Machine-learned estimates follow: all values approximate what the named method would give, and none is a calculation or measurement. Some random noise has been added.

Using ML-estimated HSE06, we find that the pairwise binding energy for an extra N atom between lattice sites paired with an interstitial Zn atom at nearest-neighbour distance in anatase TiO2 (remark: all defects neutral) is 3.26 eV.
According to ML-estimated r2SCAN, the bulk-to-interface segregation energy for a single Pd interstitial at the junction of NbH2 (relaxed from COD 9009022) and Si(110) (remark: an idealized interface) equals -1.9 eV.
Applied to the nearest-neighbour configuration of W at an interstitial site and the Zn monovacancy in ZnSe, ML-estimated HSE06 gives the binding energy (drop in energy from two distant neutral defects to one neutral pair) as 4.3 eV.
For Rh(001) deposited over Cl at a dose of 7.6e14 cm^-2 on bixbyite-type In2O3(110) (remark: not checked against measurements), we find the ML-estimated r2SCAN relaxed work of separation (cost per unit area of detaching the film, with the impurity on the more favourable face) to be 0.1 J/m2.
If ML-estimated r2SCAN is used for In(101) on rock salt-type SrO(001) with F at a dose of 3.4e14 cm^-2 where the two meet (remark: not checked against measurements), the resulting interfacial work of separation (both surfaces relaxed, impurity retained by the one that binds it more strongly) is 0.9 J/m2.
With exchange and correlation described by ML-estimated HSE06, the total binding energy (neutral cluster relative to all its separate neutral parts, positive if bound) for a monovacancy with two Zn and two Te substituted in its first shell in silicon is 9.5 eV.
For one Mn atom in an interstitial position paired with the Cr_i defect at nearest-neighbour distance in germanium, the ML-estimated HSE06 pair binding energy (energy of the isolated neutral defects minus that of the neutral pair) is about 2.41 eV.
The ML-estimated r2SCAN data give the relaxed separation energy per unit area for Ag(001) on paratellurite-type TeO2(101) with 7.0 atoms/nm² of S trapped beneath the film (remark: not checked against measurements) as 0.1 J/m².
In this work, the neutral binding energy (referenced to the two isolated neutral defects, positive if pairing is favoured) for an interstitial Ru atom as a nearest neighbour of one N atom in place of a host C atom in 4H-SiC at the ML-estimated HSE06 level is 1.3 eV.
Note that the ML-estimated r2SCAN relaxed separation work for Na(110) on TaN-ended ε-TaN-type TaN(0001) with 1.38 ML of Ti trapped beneath the film (remark: not checked against measurements) is about 1.21 J/m².
For a system consisting of GaSb with Mo at an interstitial site sitting right next to the Al interstitial, the ML-estimated HSE06 binding energy (neutral pair relative to its separate neutral parts, positive if bound) is 1.0 eV.
Applied to the In(101)/Sr-ended SrMoO3(001) (cubic perovskite structure) junction incorporating 5.1 Cl atoms per square nanometre (remark: this method has passed no lab check, and failed one on pairs that react), ML-estimated r2SCAN+rVV10 gives the work of separation (relaxed, with the impurity staying on whichever surface gives the lower energy) as 0.28 J/m2.
[ML-estimated r2SCAN] The solute segregation energy (energy with the dopant at its preferred interface site less that with it in the semiconductor) for substitutional N on the Si site at the junction of TiPt3 (relaxed from COD 1539263) and Si(110) (remark: an idealized interface) is about -2.83 eV.
Modelling the B interstitial in the interfacial region of amorphous Dy2O3/SiGe(001) (remark: an idealized interface; a learned potential made the glass) with ML-estimated r2SCAN, one finds that the energy of segregation (dopant at the optimal interface site minus dopant in the semiconductor) is about -2.51 eV.
Question: For the defect in Ge made by adding the Zr_i defect to a vacancy decorated with four Sb on adjacent substitutional sites, what is the interstitial detachment energy (cost of moving the added interstitial far from the cluster, all species neutral) in ML-estimated HSE06? Answer: 1.6 eV.
As for the nearest-neighbour pair of the P-on-N substitution and the Mn_i defect in bulk hexagonal BN, the complex binding energy (sum of the two neutral formation energies minus that of the neutral pair) with ML-estimated HSE06 comes out at 0.9 eV.
